Machine-learning estimates, not calculations

1. Pt(100) on top of BaSb₂O₆(101̄2): surrogate r2SCAN+rVV10 (remark: this method failed a lab check: work of separation) work of interfacial separation 1.55 J m⁻²
2. YGe₃(010) on top of CaCd₂As₂(101̄1): surrogate r2SCAN+rVV10 (remark: this method failed a lab check: work of separation) work of interfacial separation 1.13 J m⁻²
3. LuMg(100) on top of RbBr(100): surrogate r2SCAN+rVV10 (remark: this method failed a lab check: work of separation) work of interfacial separation 0.32 J m⁻²
4. YOF(0001) on top of Y₂GeO₅(201̄): surrogate r2SCAN+rVV10 work of interfacial separation 1 J m⁻²